Machine-learning estimates for real and hypothetical materials (not calculations).

compound; symmetry; case; method; E_surf [J m⁻²]
HfNiPtZn; I-4m2; (107) surface; ML-r²SCAN; 1.89